ML-RPBE predicts that the (001) surface of HfNi6Al6 in Immm has an adsorption energy of N by RPBE of -1.03 eV.
ML-r²SCAN with HSE06's shift predicts that amorphous Sr34Ga26W23Sn17 oxide (remark: a learned potential made the glass; this method failed a lab check) has a predicted Tauc gap of 4.27 eV.